Formula, Method, Remark, Electron barrier [eV]
Pt3In in contact with GaN(0001), ML-r2SCAN with HSE06 band edges, this method failed a lab check, 1.45
"EuSi2 on Si(001), with segregated Er", ML-r2SCAN with HSE06 band edges, this method failed a lab check; 4f levels left out, 0.34